Learned estimates of DFT results for materials that may not exist (not calculations).

B6Pd7Ga16 [Fm-3m] was studied in ML-DFT-r2SCAN, where its universal elastic anisotropy index equals 0.31. Within ML-r2SCAN+U, Bi2TiPtO8 [Cmmm, No. 65] is found to have a universal elastic anisotropy index of 2.80. Within ML-DFT-r2SCAN, LiIn4Cu3Ge4Pd4 [Amm2] is found to have a universal elastic anisotropy index of 0.48. Ra3Ca2TaVN16 [C2/m, No. 12] was studied in ML-DFT-r2SCAN, where its universal elastic anisotropy index equals 1.62. BaCo2P2 [C2/m, No. 12] was studied in ML-DFT-r2SCAN, where its universal elastic anisotropy index equals 0.65. Within ML-DFT-r2SCAN, La3Pt8Zn [R3m] is found to have a universal elastic anisotropy index of 0.30. C14H19ClO [P21/m, No. 11] was studied in ML-r2SCAN+rVV10, where its universal elastic anisotropy index equals 2.27. Sn9O2 [I41/amd, No. 141] was studied in ML-DFT-r2SCAN, where its universal elastic anisotropy index equals 1.20.